Estimates for ideal, clean interfaces

With ML-estimated r²SCAN+rVV10, we obtain for PbZrO3(011) with a Cu2ZnSiS4(010) overlayer a work per unit area to separate the interface into two free surfaces of 0.6 J m⁻².